Surrogate-model predictions

Q: What does surrogate r2SCAN+rVV10 give for P3121 IrGe4 (0001) with a Cmcm NiB (110) overlayer?
A: The ideal work of separation (W_sep) is 2.5 J/m2.